LaCuCdAs2 (P3m1), Sn on As's site, in the growth that favours it most by ML-r2SCAN with HSE06 band edges (remark: further charges may be stable) → formation energy ΔEf with the Fermi level at the center of the bandgap 1.00 eV
P63mc ZnS(0001)A on Fm-3m GeTe(100) by ML-r2SCAN+rVV10 with HSE06 band edges → hole barrier from ZnS into GeTe -2.15 eV
Al2GeS (I-42d, tetragonal) by ML-r2SCAN, quasi-harmonic to first order → average linear CTE at 300 K (r2SCAN) 6.6 ppm/°C
amorphous La52Al40Ga8 oxide by an ML model of a learned potential → ρ_mass 4.93 g/cm3
a-Ag27As7In46S20 by ML-r2SCAN+rVV10 (remark: a learned potential made the glass) → formation energy -0.15 eV per atom
a-Si0.55C0.45 (mass density 2.280 g cm⁻³) by ML-r2SCAN+rVV10 (remark: a learned potential made the glass) → formation energy 0.36 eV per atom
Na2FeSe2 (Ibam), (021) surface by ML-r2SCAN → VBM depth below vacuum 3.43 eV
Na2VO3 (C2/m, monoclinic) by ML-HSE06 → heat of formation -2.23 eV per atom
ordered Mg4Sb2.5P7.5Pd2Ru (P1, triclinic) by ML-r2SCAN+rVV10 → G-modulus 38.4 GPa
CaYAgF6 (P-31c, trigonal) by ML-r2SCAN → heat of formation -3.52 eV per atom
TeAl3Sb4 (P-43m, cubic), Vac_Al migration, ion charge: 3, path: the easiest by ML-HSE06 on a learned potential's paths → E_mig 1.30 eV
LaScO3/PbZrO3 (substrate: SrTiO3(001)) by an ML model of a dielectric-dependent hybrid + SOC (remark: this method failed a lab check) → electron barrier from LaScO3 into PbZrO3 -2.25 eV
HgZnTe (Hg fraction 0.125)/AlAsSb (Sb fraction 0.875) (substrate: InP(001)) by ML-HSE06 + SOC (remark: this method failed a lab check) → hole barrier from Hg0.125Zn0.875Te into AlAs0.125Sb0.875 -0.18 eV
1L ZrNCl on an Ag(100) electrode by ML-r2SCAN+rVV10 → energy per unit area to separate the interface into unrelaxed slabs 0.44 J/m^2
K4In2PbSn (Amm2, orthorhombic) by ML-r2SCAN → CBM effective mass 0.42 m_0
WIrZn (P-3m1, trigonal) by ML-HSE06 → predicted band-gap energy 0.00 eV
SrCaPtRh (F-43m) by ML-r2SCAN → predicted band-gap energy 0.00 eV
a-B0.7Si0.3O1.65–1L MoTe2 interface by ML-r2SCAN with hybrid band edges (remark: a learned potential made the glass; this method failed a lab check) → electron barrier from MoTe2 into B0.7Si0.3O1.65 2.94 eV
a-B41Fe30Nb8Ta21 by ML-r2SCAN (remark: a learned potential made the glass; the modulus is about 15% above a fully relaxed glass's) → E-modulus 235 GPa
amorphous Ca70Zr12Cu18 by ML-r2SCAN (remark: a learned potential made the glass) → formation energy 0.10 eV per atom
Sm3NSe3 (Pnma, orthorhombic) by ML-HSE06 (remark: 4f levels left out) → predicted band-gap energy 1.87 eV
K2IrCuH6 (C2, monoclinic) by ML-r2SCAN → G-modulus 9.5 GPa
Mn in an hcp Co matrix (T = 550 K) by ML-r2SCAN → intergranular segregation free energy -0.22 eV
NbCuBiRuO10 (P63/mmc) by ML-r2SCAN+rVV10 → heat of formation -1.26 eV per atom